Calculated results with some random noise added

According to approximate r2SCAN, interstitial Fe [+3] in monoclinic ZrO2 (unpaired electrons: 3) (remark: If the spin changes on the way, to 5 unpaired electrons, the barrier in r2SCAN could be as low as 2.87 eV; If the spin changes on the way, to 5 unpaired electrons, the barrier in HSE06 could be as low as 2.59 eV) has a migration barrier (along [1 0 1]) of 3.24 eV.